Learned estimates of DFT results:

Rh3Te2/CdTe(001) Schottky contact by ML-r2SCAN meta-GGA → interfacial energy 0.5 J m-2